ML estimates for known or invented materials.

ML-DFT-r2SCAN gives the (11-20) surface of ScNbC2 in P63/mmc a surface energy of 2.30 J/m².

ML-r2SCAN+rVV10 gives amorphous As13Te71Y16 (remark: a learned potential made the glass) a Young's modulus of 23.2 GPa.